A fitted model's guesses for possibly hypothetical materials (not calculations):

formula  symmetry  functional  shear modulus [GPa]
VGa2Ir2PdRh2  P4/mmm  ML-r2SCAN  92
La5YGe4  Cc, monoclinic  ML-r2SCAN  28.9
Hf2FeZn9  P4/mmm, tetragonal  ML-r2SCAN  53
filled skutterudite YRu4P12  -  ML-r2SCAN  107